Surrogate-model predictions

C2/m Ga2O3(100) on I4/mmm Ca4Bi2O(001)
functional: ML-predicted r2SCAN+rVV10
separation work: 0.68 J/m^2

B13C2 (01-15)/cubic SrZrO3 (100) stack
functional: ML-predicted r2SCAN+rVV10
remark: this method failed a lab check: work of separation
separation work: 2.14 J/m^2

P-6m2 WN(10-12) on Fm-3m Ir(111)
functional: ML-predicted r2SCAN+rVV10
separation work: 5.43 J/m^2

F-43m CdSe(110) on R3m CsGeI3(11-20)
functional: ML-predicted r2SCAN+rVV10
separation work: 0.3 J/m^2